crystal & symmetry & case & method & remark & result \\
\hline
TaMoN (001)/CaS (100) interface, fit 2 & - & - & ML-r2SCAN+rVV10 with HSE06 band edges & this method failed a lab check & electron barrier 0.36 eV \\
ScRhSi3 & Cmmm & - & ML-r2SCAN & - & energy of formation -0.68 eV per atom \\
junction between In0.1875Al0.75Ga0.0625As0.375P0.625 and Al0.625Ga0.375As0.4375Sb0.5625 on a (001) GaAs substrate & - & - & ML-HSE06 + SOC & this method failed a lab check & hole barrier from the first layer into the second -1.15 eV \\
amorphous Al59Ta30As11 oxide & - & - & an ML model of a learned potential & - & density 4.71 g/cm³ \\
a-Ga–S (19 at.% Ga and 81 at.% S) & - & - & ML-r2SCAN+rVV10 & a learned potential made the glass & formation energy -0.22 eV/atom \\
YAgSr2 & P4/nmm & (001) surface plane & ML-RPBE & - & adsorption energy of CO by RPBE -1.27 eV \\
CsY2F7 & C2/c & (11-1) surface, from the bulk band edges & ML-r2SCAN & - & ionization potential 8.70 eV \\
a-Ti0.45Al0.44Ge0.11Ox & - & - & ML-r2SCAN with HSE06's shift & a learned potential made the glass; this method failed a lab check & predicted Tauc gap 4.24 eV \\
Ca3Zn2Cd3O8 & Pm & - & ML-PBEsol & - & predicted band gap 0.70 eV \\
BeCdS2 & Ia-3 & temperature: 300 & ML-r2SCAN+rVV10 & - & mean lattice thermal conductivity with one isotope of each element at 300 K by the Boltzmann equation in r2SCAN 5.5 W/(m K) \\
Cs2PbGe & C2/c & - & ML-r2SCAN+rVV10 & - & mean electron mass 0.64 electron masses \\
zinc trifluoromethanesulfonate (ZnC2S2O6F6) & R-3 & - & ML-HSE06 & - & electronic permittivity 2.14 \\
amorphous H26Ti14N34Ga26 at 2.007 g/cm³ & - & - & ML-r2SCAN & a learned potential made the glass & static dielectric constant 11.8 \\
junction between β-Al0.25In0.25Ga1.5O3 and β-AlGaO3 on a (010) β-Al0.75Ga1.25O3 substrate & - & - & an ML model of a dielectric-dependent hybrid + SOC & this method failed a lab check & electron barrier from the first layer into the second 1.19 eV \\
Y2C (0001) grown on Si (111) & - & - & ML-r2SCAN+rVV10 & this method failed a lab check & work of separation 2.93 J/m² \\
W8Sb16O47Se & P1 & - & ML-HSE06 & - & predicted band gap 2.20 eV \\